Learned estimates of DFT results for materials that may not exist:

Pd3Ir2Zn4GeSb (space group P3m1), (0001) surface by ML-DFT (r2SCAN) => NH$_3$ adsorption energy (r2SCAN) -0.86 eV
orthorhombic VPaO$_5$ (space group Pbcm, #57) by ML-r2SCAN+U => shear modulus 62 GPa
non-crystalline Ge$_{44}$S$_{27}$Sb$_{29}$ by ML-r2SCAN+rVV10 (remark: a learned potential made the glass) => energy of formation 0.00 eV atom⁻¹
non-crystalline Y$_{0.73}$Lu$_{0.15}$Hf$_{0.12}$O$_{1.56}$ by ML-r2SCAN with HSE06's shift (remark: a learned potential made the glass; this method failed a lab check) => predicted band gap energy by the Tauc method 5.26 eV
monoclinic lithium magnesium germanate (space group Pc, #7) by ML-PBE0 (remark: without LO-TO splitting) => highest optical phonon frequency at Γ 770 cm-1
LaOS(110) (Cmce) contacted by V$_2$B$_3$(010) (Cmcm) by ML-r2SCAN+rVV10 with HSE06 band edges (remark: this method failed a lab check) => electron injection barrier 1.20 eV
TiTe on Ge(111) by ML-DFT (r2SCAN) => interfacial energy σ 0.27 J/m²
PtSi on CdS(10-10) by ML-DFT (r2SCAN) => interfacial energy σ 0.90 J/m²
orthorhombic SnZn$_2$La$_2$ (space group Cmmm, #65), (010) facet by ML-DFT (r2SCAN) => surface energy σ 0.94 J/m²
monoclinic Ga$_5$Zn$_2$Sr$_5$ (space group C2/m, #12), (010) facet by ML-DFT (r2SCAN) => CO adsorption energy (r2SCAN) -1.23 eV
AlSb(110) (F-43m) contacted by ZrH$_2$(101) (I4/mmm) by ML-r2SCAN+rVV10 with HSE06 band edges (remark: this method failed a lab check) => electron injection barrier 0.79 eV
crystalline Al$_3$La on a-Al$_2$O$_3$, with 4.5 O/nm² at the interface by ML-DFT (r2SCAN) (remark: a learned potential made the glass; this method failed a lab check) => effective work function of the metal on the dielectric 3.25 eV
orthorhombic GaNi$_6$Zn$_5$ (space group Immm, #71) by ML-DFT (r2SCAN) => shear modulus 67 GPa
cubic AuZn$_2$H (space group Fd-3m, #227) by ML-hybrid DFT (HSE06) => predicted electronic band gap 0.00 eV
Mo8Se5O15 (space group P21) by ML-HSE06 with spin-orbit coupling => predicted electronic band gap 1.02 eV
non-crystalline GaO$_x$N$_y$ (O:N = 72:28) by ML-hybrid DFT (HSE06) (remark: a learned potential made the glass) => predicted E$_{gap}$ (incl. tail states) 3.17 eV
TiC(100)–1L WSi$_2$N$_4$ interface by ML-r2SCAN+rVV10 => work per unit area to rigidly separate the interface 0.40 J/m²
W2Ge (space group P-62m) by ML-DFT (r2SCAN) => electrical resistivity at 300 K 80 micro-ohm cm
orthorhombic Co$_9$Ge (space group Pmmm, #47) by ML-DFT (r2SCAN) => predicted electronic band gap 0.00 eV
amorphous Si65C18H17 at 2.123 g/cm³ by ML-DFT (r2SCAN) (remark: a learned potential made the glass) => low-frequency dielectric constant 13.4
non-crystalline Hf$_{0.67}$Al$_{0.21}$Sn$_{0.12}$O$_{1.895}$ by ML-DFT (r2SCAN) (remark: a learned potential made the glass) => low-frequency dielectric constant 16.5
GaAs$_{0.6875}$Sb$_{0.3125}$/In$_{0.375}$Al$_{0.625}$As$_{0.5}$Sb$_{0.5}$, coherently strained to (001)-oriented InP by ML-HSE06+SOC (remark: this method failed a lab check) => hole barrier from the first layer into the second layer 0.10 eV
CaIrGe2 (space group Immm) by ML-DFT (r2SCAN) => ħω_p 3.81 eV
orthorhombic LiCs$_5$H$_6$ (space group Cmcm, #63) by ML-r2SCAN+rVV10 => predicted electronic band gap 2.72 eV
NiPt12Zn3 (space group P4/mmm), (201) surface by ML-DFT (r2SCAN) => surface energy σ 1.74 J/m²
Cu host with Te solute at T = 750 K by ML-DFT (r2SCAN) => grain boundary segregation free energy -0.92 eV
hexagonal Bi$_3$Fe$_4$Zr$_5$Hf$_3$P$_7$ (space group P-6m2, #187) by ML-r2SCAN+rVV10 => average linear thermal expansion coefficient at 300 K 9.0 ×10⁻⁶ K⁻¹
monoclinic Pu$_2$LaTl$_3$Te$_6$ (space group C2/m, #12) by ML-hybrid DFT (HSE06) => predicted electronic band gap 1.36 eV
non-crystalline As$_{52}$Mg$_{19}$Se$_{29}$ by ML-DFT (r2SCAN) (remark: a learned potential made the glass) => low-frequency dielectric constant 13.6
monoclinic GaCu$_2$P$_9$W$_6$ (space group C2/m, #12) by ML-hybrid DFT (HSE06) => predicted electronic band gap 0.00 eV
rhombohedral ScCaAsSe (space group R3m, #160), (11-20) facet, from the bulk band edges by ML-hybrid DFT (HSE06) => IP 4.34 eV
In$_{0.125}$Ga$_{0.875}$Sb/Al$_{0.75}$Ga$_{0.25}$Sb, coherently strained to (001)-oriented In$_{0.3125}$Ga$_{0.6875}$Sb by ML-HSE06+SOC (remark: this method failed a lab check) => electron barrier from the first layer into the second layer 0.65 eV